Surrogate-model predictions

silicon, vacancy-assisted C on Si sites (with V_Si) in charge state 0; estimated HSE06; migration enthalpy: 2.74 eV
GaN (space group P63mc), vacancy-mediated I_N (V_N partner), q = -1, wurtzite; estimated r2SCAN; diffusion barrier: 4.48 eV
CaF2 (space group Fm-3m), Si migration by the vacancy mechanism, fluorite-type, on Ca's site, paired with a vacancy of Ca, charge -2; ML-HSE06; kinetic barrier to long-range diffusion: 1.78 eV
ZrO2, diffusing Fe interstitials carrying total charge +3, tetragonal; ML-estimated r2SCAN; migration barrier: 2.26 eV
WSe2 (space group P63/mmc), interstitial Hf carrying total charge 0, bulk 2H; ML-predicted r2SCAN; rate-limiting migration barrier: 1.72 eV
Sc2O3 (space group Ia-3), W_i in the +6 charge state, bixbyite; surrogate r2SCAN; migration barrier: 2.51 eV
Al2O3, Re_Al–V_Al pair in charge state -3, corundum; ML-r2SCAN; migration barrier: 2.99 eV
CdTe, interstitial Y atoms, q = +3, zinc-blende; estimated r2SCAN; activation energy for migration: 1.1 eV
GaSb (space group F-43m), Si interstitial, q = -2, zinc-blende; estimated HSE06; migration barrier: 0.92 eV
SiC, +3 state of interstitial Sc, 4H; estimated r2SCAN; migration enthalpy: 2.21 eV
HfO2, N_O-V_O pair carrying total charge -1, monoclinic; ML-predicted r2SCAN; migration barrier: 3.01 eV
zinc-blende AlAs, mobile interstitial Mo, q = +1; estimated r2SCAN; migration barrier: 1.55 eV